Estimated by a model fitted to DFT

Within ML-estimated r2SCAN+rVV10, NdSb(100) on top of c-BN(110) (remark: this method failed a lab check: work of separation) is found to have an ideal work of separation of 0.7 J m⁻². Within ML-estimated r2SCAN+rVV10, ErSb(100) on top of BiOBr(001) (remark: this method failed a lab check: work of separation) is found to have an ideal work of separation of 0.4 J m⁻². Al(111) on top of tetragonal MoO2(100) was studied in ML-estimated r2SCAN+rVV10, where its ideal work of separation equals 2.5 J m⁻². Within ML-estimated r2SCAN+rVV10, Ti2N(110) on top of Mo(100) is found to have an ideal work of separation of 4.4 J m⁻². tetragonal MoO2(101) on top of CaO(100) was studied in ML-estimated r2SCAN+rVV10 (remark: this method failed a lab check: work of separation), where its ideal work of separation equals 1.1 J m⁻². Within ML-estimated r2SCAN+rVV10, Pm-3m Cu3Au(111) on P63/mmc Ru(0001) is found to have an ideal work of separation of 4.1 J m⁻². Mg2Ge(111) on top of CaMg2As2(0001) was studied in ML-estimated r2SCAN+rVV10, where its ideal work of separation equals 1.6 J m⁻². Within ML-estimated r2SCAN+rVV10, tetragonal YSi2(101) on top of HfTe3(001) is found to have an ideal work of separation of 1 J m⁻². TaP(001) on top of Ti2C(100) was studied in ML-estimated r2SCAN+rVV10, where its ideal work of separation equals 3.8 J m⁻². Within ML-estimated r2SCAN+rVV10, C2/m Nb2Se(001) on P4132 Ta3Al2C(100) is found to have an ideal work of separation of 2.3 J m⁻². Si-terminated Mo3Si(110) (A15 structure) covered by Pt(001) was studied in ML-estimated r2SCAN+rVV10 (remark: this method has passed no lab check, and failed one on pairs that react), where its ideal work of separation equals 4.7 J m⁻². NbSb2(001) on top of MnBi(10-10) was studied in ML-estimated r2SCAN+rVV10, where its ideal work of separation equals 1.6 J m⁻².